# Estimates from a network trained on simulations

| compound | symmetry | system | theory | remark | result |
|---|---|---|---|---|---|
| Cs2TePN | R-3c | - | ML-r2SCAN+rVV10 | - | hole mass 2.3 m_e |
| NbTe5 | Cmcm | (100) surface | ML-r2SCAN+D4 | - | surface energy 0.2 J/m2 |
| Zr4MnCoAs6 | Cmcm, #63 | neutral V_Co center, Co-rich | ML-DFT-r2SCAN | - | formation energy 0.3 eV |
| Ge–Sb–Te glass (13 at.% Ge, 5 at.% Sb and 82 at.% Te) | - | - | ML-r2SCAN+rVV10 | a learned potential made the glass | Young's modulus 20 GPa |